Surrogate-model predictions

Calculations on palladium(001) on tungsten monoboride (112) (α-MoB type) with ML-predicted r2SCAN+rVV10 (remark: this method has passed no lab check, and failed one on pairs that react) yield a work of separation of 4.17 J/m².

Calculations on Pm-3n niobium-tin(100) covered by Fd-3m YRh<sub>2</sub>(100) with ML-predicted r2SCAN+rVV10 yield a work of separation of 4.65 J/m².

With ML-predicted r2SCAN+rVV10, we obtain for P6<sub>3</sub>/m Nb<sub>3</sub>Se<sub>4</sub>(10-10) covered by P6<sub>3</sub>/mmc lanthanum(0001) a work of separation of 1.78 J/m².

With ML-predicted r2SCAN+rVV10, we obtain for P2<sub>1</sub>/m zirconium triselenide (001) covered by I-42m Cu<sub>2</sub>HgGeS<sub>4</sub>(110) a work of separation of 0.33 J/m².

Calculations on P213 OsSi(110) on R-3m AgScO2(01-12) with ML-predicted r2SCAN+rVV10 yield a work of separation of 1.65 J/m².

With ML-predicted r2SCAN+rVV10, we obtain for Cmmm Ta5B6(010) on C2/m TaTe2(20-1) a work of separation of 1.1 J/m².

Calculations on R-3m sodium lutetium sulfide (10-14) covered by Pm-3n Mo<sub>3</sub>Ga(100) with ML-predicted r2SCAN+rVV10 (remark: this method failed a lab check: work of separation) yield a work of separation of 1.32 J/m².

With ML-predicted r2SCAN+rVV10, we obtain for Fm-3m LaMg<sub>3</sub>(100) covered by Pm-3n Nb<sub>3</sub>Te(100) a work of separation of 2.58 J/m².

With ML-predicted r2SCAN+rVV10, we obtain for Fm-3m beryllium carbide (111) covered by I4/mcm copper dialuminide (110) (remark: this method failed a lab check: work of separation) a work of separation of 1.35 J/m².

With ML-predicted r2SCAN+rVV10, we obtain for P63/mmc Cr2AlC(10-10) on Pm-3m BaSnO3(110) (remark: this method failed a lab check: work of separation) a work of separation of 1.88 J/m².

Calculations on magnesium(0001) on lithium tantalate (11−20) (lithium niobate type) with ML-predicted r2SCAN+rVV10 (remark: this method failed a lab check: a work of adhesion's change between two substrates) yield a work of separation of 1.14 J/m².

With ML-predicted r2SCAN+rVV10, we obtain for P6<sub>3</sub>/mmc erbium(0001) covered by I4<sub>1</sub>/amd dimolybdenum nitride (001) a work of separation of 3.55 J/m².

With ML-predicted r2SCAN+rVV10, we obtain for Pbcn W2C(101) on P3121 Te(10-10) (remark: this method failed a lab check: work of separation) a work of separation of 3.04 J/m².

Calculations on P4/mmm TiAl(001) on Pnma LaInO3(110) with ML-predicted r2SCAN+rVV10 (remark: this method failed a lab check: work of separation) yield a work of separation of 3.45 J/m².

With ML-predicted r2SCAN+rVV10, we obtain for Pnnm platinum digermanide (101) covered by Fm-3m indium monotelluride (100) a work of separation of 1.43 J/m².

With ML-predicted r2SCAN+rVV10, we obtain for aluminum(001) on barium sulfate (100) (baryte type) (remark: this method failed a lab check: a work of adhesion's change between two substrates) a work of separation of 0.52 J/m².